WGe5 (space group P6322), Ge migration by the vacancy mechanism, path: the easiest
functional: ML-r²SCAN on a learned potential's paths
activation energy for migration: 0.36 eV

YPtCuAl2 (space group I4mm), Cu migration by the vacancy mechanism, path: the easiest
functional: ML-r²SCAN on a learned potential's paths
activation energy for migration: 1.45 eV

SrZnOS (strontium zinc oxysulfide) (space group P4/n, no. 85), migration of the Sr vacancy, ion charge: 2, path: the easiest
functional: ML-r²SCAN on a learned potential's paths
activation energy for migration: 1.52 eV

Th$_{3}$C$_{4}$As (space group I222, no. 23), migration of the C vacancy, path: the easiest
functional: ML-r²SCAN+rVV10 on a learned potential's paths
activation energy for migration: 1.89 eV

LaPd$_{2}$Si$_{2}$ (space group I4/mmm, no. 139), migration of the La vacancy, path: the easiest
functional: ML-r²SCAN on a learned potential's paths
activation energy for migration: 3.57 eV

BaZn2Ge2 (space group P4/nmm), Ba migration by the vacancy mechanism, path: the easiest
functional: ML-r²SCAN on a learned potential's paths
activation energy for migration: 2.19 eV

CoTiN2 (space group P4/mmm), N migration by the vacancy mechanism, path: the easiest
functional: ML-r²SCAN on a learned potential's paths
activation energy for migration: 1.99 eV

Li14Mn2O9 (space group P-3), Li migration by the interstitial mechanism, charge: 1, path: the easiest
functional: ML-r²SCAN+U on a learned potential's paths
activation energy for migration: 0.78 eV